These calculated values have been blurred a little, so none is exact

At the approximate DFT-HSE06 level, Ta hopping between interstitial positions in wurtzite AlN (2+ charge state, unpaired electrons: 1) shows an E_mig within the (0 0 1) plane of 1.55 eV. According to approximate DFT-r2SCAN, As hopping between interstitial positions in 4H-SiC (1+ charge state, unpaired electrons: 2) (remark: If the spin changes on the way, to 0 unpaired electrons, the barrier in HSE06 could be as low as 3.06 eV) has an E_mig within the (0 0 1) plane of 3.56 eV. According to approximate DFT-r2SCAN, Cl migration by the vacancy mechanism in SnO2 in P42/mnm (rutile, on O's site, paired with a vacancy of O, charge +3) has an Em (3D) of 2.44 eV. According to approximate DFT-r2SCAN, Ta hopping between interstitial positions in anatase TiO₂ (5+ charge state) (remark: In r2SCAN a form with the displaced host atom further from the guest, or the host further rearranged, lies up to 0.3 eV below the lowest compact form) has an Em (3D) of 2.05 eV. According to approximate DFT-r2SCAN, Ca hopping between interstitial positions in θ-Al₂O₃ (2+ charge state) has a migration energy (Em) parallel to [0 1 0] of 0.93 eV.